ML-r2SCAN+rVV10 predicts that amorphous Ta47W42S11 oxide (remark: a learned potential made the glass) has a ΔE_form of -2.53 eV atom⁻¹.